Machine-learning estimates, not calculations

| formula | theory | remark | result |
|---|---|---|---|
| tetragonal NbP(101) on a rhombohedral CrI3(0001) substrate | ML-predicted r²SCAN+rVV10 | this method failed a lab check: work of separation | ideal work of separation (W_sep) 0.51 J m-2 |
| cubic ZnS(111)B on a tetragonal CuPN2(100) substrate | ML-predicted r²SCAN+rVV10 | - | ideal work of separation (W_sep) 1.53 J m-2 |
| orthorhombic Fe3C(110) on a hexagonal YbSi2(11-20) substrate | ML-predicted r²SCAN+rVV10 | - | ideal work of separation (W_sep) 2.54 J m-2 |
| Pb(001)–CaTiO3(001) (orthorhombic perovskite structure) interface | ML-predicted r²SCAN+rVV10 | this method failed a lab check: a work of adhesion's change between two substrates | separation work 0.4 J m-2 |
| Ir(111) on V2O5(001) (shcherbinaite structure) | ML-predicted r²SCAN+rVV10 | this method failed a lab check: a work of adhesion's change between two substrates | separation work 0.96 J m-2 |
| tetragonal CaCrO4(110) on an orthorhombic Cu2CdSiS4(110) substrate | ML-predicted r²SCAN+rVV10 | - | ideal work of separation (W_sep) 0.5 J m-2 |
| In(101) on Si-ended Mo3Si(110) (A15 structure) | ML-predicted r²SCAN+rVV10 | this method has passed no lab check, and failed one on pairs that react | separation work 1.52 J m-2 |
| orthorhombic ZrGe(010) on a cubic ErAs(100) substrate | ML-predicted r²SCAN+rVV10 | - | ideal work of separation (W_sep) 1.57 J m-2 |
| tetragonal Zr3Ge(100) on a cubic TmMg(100) substrate | ML-predicted r²SCAN+rVV10 | - | ideal work of separation (W_sep) 2.79 J m-2 |
| rhombohedral Ni3Se2(10-11) on a monoclinic Al2O3(100) substrate | ML-predicted r²SCAN+rVV10 | this method failed a lab check: work of separation | ideal work of separation (W_sep) 0.39 J m-2 |
| Pnma Ir2Si(010) on Fd-3m LiGa(110) | ML-predicted r²SCAN+rVV10 | - | ideal work of separation (W_sep) 3.19 J m-2 |
| P63/mmc Ru(0001) on P4/nmm LaOF(101) | ML-predicted r²SCAN+rVV10 | this method failed a lab check: work of separation | ideal work of separation (W_sep) 1.16 J m-2 |
| TiAl(101)–Zr-terminated SrZrO3(010) (orthorhombic perovskite structure) interface | ML-predicted r²SCAN+rVV10 | this method failed a lab check: a work of adhesion's change between two substrates | separation work 1.56 J m-2 |
| hexagonal VB2(10-11) on a hexagonal SrP(10-10) substrate | ML-predicted r²SCAN+rVV10 | this method failed a lab check: work of separation | ideal work of separation (W_sep) 2.08 J m-2 |
| cubic CoAl(110) on a rhombohedral RbHoSe2(10-11) substrate | ML-predicted r²SCAN+rVV10 | this method failed a lab check: work of separation | ideal work of separation (W_sep) 0.82 J m-2 |
| Cmce Ga(111) on Fm-3m DyH2(110) | ML-predicted r²SCAN+rVV10 | - | ideal work of separation (W_sep) 1.52 J m-2 |